Machine-learning estimates, not calculations

1. quartz (silicon(IV) oxide) [P3_221], nitrogen-sodium pair (N_{O}–Na_{Si}): ML-estimated HSE06 association energy (positive = bound) for neutral defects 3.61 eV
2. wurtzite gallium mononitride [P6_3mc], fluorine-tin pair (F_{N}–Sn_{Ga}): ML-predicted HSE06 association energy (positive = bound) for n-type limit, EF = Ec 1.11 eV
3. h-BN [P63/mmc], Mo on B's site next to interstitial Cr: estimated HSE06 association energy (positive = bound) for (Mo_{B}-Cr_{i})^{+4} from Mo_{B}^{+2} + Cr_{i}^{+2} -1.85 eV
4. HfO2 [Pca21], Sc on Hf's site next to W on Hf's site: estimated HSE06 association energy (positive = bound) for neutral defects 3 eV
5. monoclinic zirconium(IV) oxide [P2_1/c], beryllium-carbon pair (Be_{Zr}–C_{O}): ML-predicted HSE06 association energy (positive = bound) for (Be_{Zr}-C_{O})^{-4} from Be_{Zr}^{-2} + C_{O}^{-2} -0.81 eV
6. zinc-blende gallium monoarsenide [F-43m], lithium-sulfur pair (Li_{Ga}–S_{As}): ML-predicted HSE06 association energy (positive = bound) for n-type limit, EF = Ec 1.18 eV
7. diamond cubic elemental silicon [Fd-3m], defect pair of the cobalt interstitial and the vanadium interstitial: ML-estimated HSE06 association energy (positive = bound) for (Co_{i}-vanadium_{i})^{0} from Co_{i}^{0} + vanadium_{i}^{0} 0.93 eV
8. corundum (aluminum(III) oxide), tin-titanium pair (Sn_{Al}–Ti_{Al}): surrogate HSE06 association energy (positive = bound) for neutral defects 0.56 eV